Estimated by a model fitted to DFT

ML-estimated HSE predicts that the Beᵢ–Li_{Al} pair in sapphire (Al₂O₃) (remark: shallow levels aren't counted) has a transition level above valence band (0/-2) of 7.12 eV.

ML-estimated HSE predicts that the Cuᵢ–B_{C} pair in 4H-SiC (remark: shallow levels aren't counted) has a transition level above valence band (+1/0) of 0.26 eV.